Estimated by a model fitted to DFT

ML-estimated r2SCAN+rVV10 predicts that the Nb₃Te₄(101̄0)/Cu₆Sn₅(001) interface has a W_sep of 1.26 J/m2.
ML-estimated r2SCAN+rVV10 predicts that the NaO(101̄0)/CdSnAs₂(101) interface has a W_sep of 0.75 J/m2.
ML-estimated r2SCAN+rVV10 predicts that the Mg(0001)/FePt(101) interface has a W_sep of 2.8 J/m2.
ML-estimated r2SCAN+rVV10 predicts that the W₅Si₃(101)/CoAl(110) interface has a W_sep of 3.99 J/m2.